# ML estimates for possibly hypothetical materials (not first-principles results)

Br6PbTlY in P-31c
functional: ML-r²SCAN+rVV10 shifted to the HSE06 gap
onset of direct absorption at 10 per μm: 4.60 eV

CoCuSn2 in P-3m1
functional: ML-r2SCAN
Young's modulus: 135 GPa

C2MoTb2 in P42/mnm
functional: ML-r2SCAN
lowest plasmon: 16.7 eV

BHf6K2 in P-62m
functional: ML-r2SCAN
reflectance (dip in reflectance): 44.0 %

Ag9Au4InPd6Y9 in Cmm2
functional: ML-r2SCAN
states at Fermi level with spin-orbit coupling: 0.480 per eV per atom

NaSe4Y3 in Cmmm
functional: ML-r2SCAN
Debye temperature: 316 K

O10Sr4Zr3 in Pbca
functional: ML-r²SCAN+U
estimated least direct gap: 4.37 eV

InKSe2 in I-42d
functional: ML-r²SCAN+rVV10
highest phonon frequency: 237 cm-1

O5SiZnZr in C2/c
functional: ML-r2SCAN
elastic constant (C66): 49.0 GPa

S6Se5SrTeZr in Pmn21
functional: ML-r²SCAN+rVV10
magnetic moment: 0.000 μB per atom

Sr7MnPbS10 in P-1, at 300 K
functional: ML-r²SCAN+rVV10
median free path (heat carriers): 15.7 nm

AuNi3 in Pmmm
functional: ML-r2SCAN
states at Fermi level: 1.10 per eV per atom

(NF4)2PdCl6 in P21/c
functional: ML-r2SCAN
r2SCAN gap without the coupling: 1.56 eV

CsSb in P21/c
functional: ML-r²SCAN+rVV10 shifted to the HSE06 gap
efficiency of an ideal solar cell 0.5 μm thick by direct absorption: 29.9 %

BiGa4Ni3PdRh2 in P4/nmm
functional: ML-r2SCAN
cohesive energy: 4.29 eV/atom

Mn3O24P6W in R3
functional: ML-r²SCAN+U
electron density of states mass: 5.5 m_e